Machine-learning estimates, not calculations

Calculations on Sr at the Hf position complexed with In at the Zr position in ZrHfO₄ in Pc, No. 7 (atomically ordered alloy) with ML-estimated HSE (remark: shallow levels aren't counted) yield a (1+/2+) defect level above the top of the valence band of 0.39 eV. Calculations on Br on O's site next to a vacancy of Hf in monoclinic HfO2 in P21/c with ML-estimated HSE (remark: shallow levels aren't counted) yield a (3−/1−) defect level above the top of the valence band of 2.42 eV. With ML-HSE, we obtain for N in an interstitial position complexed with Hf at the Y position in C-type Y₂O₃ (remark: shallow levels aren't counted) a (2+/3+) defect level above the top of the valence band of 1.43 eV. Calculations on Fe in an interstitial position complexed with Y at the Ge position in zinc blende SiGe (atomically ordered alloy) with ML-predicted HSE (remark: shallow levels aren't counted) yield a (0/1+) defect level above the top of the valence band of 0.21 eV. Calculations on Ni in an interstitial position complexed with Ti at the Hf position in hafnon (HfSiO₄) with ML-predicted HSE (remark: shallow levels aren't counted) yield a (0/1+) defect level above the top of the valence band of 3.15 eV. Calculations on interstitial H next to interstitial vanadium (V, which isn't a vacancy) in MgO in Fm-3m with estimated HSE (remark: shallow levels aren't counted) yield a (1−/0) defect level above the top of the valence band of 6.31 eV. Calculations on C in an interstitial position complexed with Sc at the Si position in low quartz (SiO₂) with surrogate HSE (remark: shallow levels aren't counted) yield a (0/1+) defect level above the top of the valence band of 3.46 eV. With ML-predicted HSE, we obtain for Ga at the W position complexed with B at the W position in 2H-WSe₂ (remark: shallow levels aren't counted) a (1−/0) defect level above the top of the valence band of 0.36 eV.